Surrogate-model predictions

With ML-predicted r²SCAN+rVV10, we obtain for Pnma MoO3(100) on Cmce BaB2Se6(001) a work of separation W_sep of 0.31 J/m².